Predictions of a model fitted to DFT for known or invented materials (not first-principles results):

formula & space group & functional & estimated band gap [eV] \\
\hline
C$_{20}$H$_{14}$O$_{10}$Mg & P-1 & ML-HSE & 3.4 \\